A fitted model's guesses (not calculations)

According to ML-DFT (r2SCAN), copper antimony disulfide in P2_1/m has a mh of 1.17 m_0.